{"compound": "Zn(0001) deposited on HfC(110)", "method": "ML-r2SCAN+rVV10", "remark": "this method failed a lab check", "work of separation (WoS) [J m⁻²]": 3.03}
{"compound": "CuAu(101) deposited on Ti-ended Ti₂AlC(0001)", "method": "ML-r2SCAN+rVV10", "remark": "this method failed a lab check", "work of separation (WoS) [J m⁻²]": 4.24}
{"compound": "AgMg(110) deposited on CoO-ended PtCoO₂(011̄1)", "method": "ML-r2SCAN+rVV10", "remark": "this method failed a lab check", "work of separation (WoS) [J m⁻²]": 2.54}
{"compound": "Zn(0001) on LaAlO3(11−20) (rhombohedral perovskite structure)", "method": "ML-r2SCAN+rVV10", "remark": "this method failed a lab check", "work of separation (WoS) [J m⁻²]": 0.76}